Estimated by a model fitted to DFT

{"compound": "Ga2O3", "space_group": "C2/m", "system": "interstitial Mo diffusion, β-phase, charge +3", "method": "surrogate r2SCAN", "kinetic barrier to long-range diffusion [eV]": 1.41}
{"compound": "MoS2", "system": "I atom at an interstitial site [+1], bulk 2H", "method": "ML-estimated HSE06", "migration enthalpy [eV]": 0.7}
{"compound": "GaAs", "space_group": "F-43m", "system": "Lu_Ga–V_Ga pair in charge state -3, zinc-blende", "method": "surrogate HSE06", "long-range migration barrier [eV]": 2.18}
{"compound": "fcc Cu", "system": "Sr_Cu-V_Cu pair", "method": "ML-r2SCAN", "rate-limiting migration barrier [eV]": 1.26}
{"compound": "CdTe", "space_group": "F-43m", "system": "W migration by the interstitial mechanism, zinc-blende, charge +2", "method": "ML-estimated HSE06", "diffusion barrier [eV]": 1.08}
{"compound": "HfO2", "space_group": "P21/c", "system": "diffusing Pd interstitials in charge state 0, monoclinic", "method": "estimated r2SCAN", "rate-limiting migration barrier [eV]": 2.37}
{"compound": "YOF", "system": "Hf_Y + V_Y complex, q = -2, rhombohedral", "method": "ML-HSE06", "migration barrier [eV]": 3.16}
{"compound": "TiO2", "system": "F atom at an interstitial site in the -1 charge state, rutile", "method": "ML-predicted HSE06", "energy barrier for diffusion (excluding formation) [eV]": 0.46}
{"compound": "zinc-blende ZnSe", "system": "C_int(-1)", "method": "ML-r2SCAN", "long-range migration barrier [eV]": 0.88}
{"compound": "SiC", "space_group": "P63mc", "system": "Ni migration by the interstitial mechanism, 4H, charge +2", "method": "estimated r2SCAN", "migration enthalpy [eV]": 2.22}
{"compound": "Al2O3", "space_group": "R-3c", "system": "Nb migration by the vacancy mechanism, corundum, on Al's site, paired with a vacancy of Al, charge -2", "method": "ML-estimated r2SCAN", "rate-limiting migration barrier [eV]": 2.65}
{"compound": "ZrO2", "space_group": "P42/nmc", "system": "-6 state of Ca on Zr moving with a neighbouring V_Zr, tetragonal", "method": "surrogate r2SCAN", "diffusion barrier [eV]": 2.89}
{"compound": "SrTiO3", "space_group": "I4/mcm", "system": "interstitial Al diffusion, tetragonal, charge +3", "method": "ML-predicted r2SCAN", "kinetic barrier to long-range diffusion [eV]": 0.81}
{"compound": "Sc2O3", "space_group": "Ia-3", "system": "Cu_i with charge 0, bixbyite", "method": "ML-predicted r2SCAN", "rate-limiting migration barrier [eV]": 0.88}
{"compound": "SnO2", "space_group": "P42/mnm", "system": "H in interstitial configuration in the -1 charge state, rutile", "method": "ML-HSE06", "migration enthalpy [eV]": 0.68}
{"compound": "Y2O3", "system": "Cl_O + V_O complex with charge +3, bixbyite", "method": "ML-HSE06", "migration enthalpy [eV]": 1.74}
{"compound": "ZnTe", "space_group": "F-43m", "system": "sulfur migration by the vacancy mechanism, zinc-blende, on Te's site, paired with a vacancy of Te, charge -2", "method": "ML-predicted r2SCAN", "migration barrier [eV]": 2.14}
{"compound": "CaF2", "space_group": "Fm-3m", "system": "Hf interstitial in charge state +2, fluorite-type", "method": "ML-estimated HSE06", "hopping barrier for long-range diffusion [eV]": 2.23}
{"compound": "Au", "system": "vacancy-mediated Pd_Au (V_Au partner), fcc", "method": "estimated r2SCAN", "rate-limiting migration barrier [eV]": 0.95}
{"compound": "In2O3", "space_group": "Ia-3", "system": "Sn(i)^0, bixbyite", "method": "ML-estimated r2SCAN", "migration barrier [eV]": 1.24}
{"compound": "rhombohedral LaAlO3", "system": "+4 state of Sn in interstitial configuration", "method": "estimated r2SCAN", "hopping barrier for long-range diffusion [eV]": 2.31}
{"compound": "ZnS", "space_group": "F-43m", "system": "+2 state of interstitial Si atoms, zinc-blende", "method": "ML-estimated r2SCAN", "migration barrier [eV]": 0.89}
{"compound": "GeO2", "system": "interstitially diffusing W with charge 0, α-quartz", "method": "ML-estimated r2SCAN", "long-range migration barrier [eV]": 1.6}
{"compound": "C", "space_group": "Fd-3m", "system": "Cr migration by the interstitial mechanism, diamond-cubic, charge 0", "method": "ML-predicted r2SCAN", "hopping barrier for long-range diffusion [eV]": 2.65}
{"compound": "zinc-blende AlAs", "system": "+4 state of Zr in interstitial configuration", "method": "ML-estimated r2SCAN", "long-range migration barrier [eV]": 2.14}
{"compound": "Si2N2O", "system": "C_N bound to a nearest-neighbour N vacancy carrying total charge +2, orthorhombic", "method": "ML-predicted r2SCAN", "hopping barrier for long-range diffusion [eV]": 3.91}
{"compound": "fluorite-type NiSi2", "system": "Si-site C with an adjacent Si vacancy", "method": "surrogate r2SCAN", "migration enthalpy [eV]": 1.63}
{"compound": "YF3", "system": "mobile interstitial Sn with charge +4, orthorhombic", "method": "surrogate r2SCAN", "activation energy for migration [eV]": 2.19}
{"compound": "BN", "space_group": "P63/mmc", "system": "interstitially diffusing Be in charge state 0, hexagonal", "method": "ML-predicted r2SCAN", "kinetic barrier to long-range diffusion [eV]": 0.29}
{"compound": "TiSi2", "space_group": "Fddd", "system": "vacancy-mediated iodine diffusion, C54, on Si's site, paired with a vacancy of Si", "method": "ML-estimated r2SCAN", "hopping barrier for long-range diffusion [eV]": 1.28}
{"compound": "GaP", "space_group": "F-43m", "system": "interstitial W diffusion, zinc-blende, charge 0", "method": "ML-r2SCAN", "long-range migration barrier [eV]": 1.17}
{"compound": "rock-salt MgO", "system": "interstitial Mn atom carrying total charge +1", "method": "ML-estimated r2SCAN", "kinetic barrier to long-range diffusion [eV]": 0.38}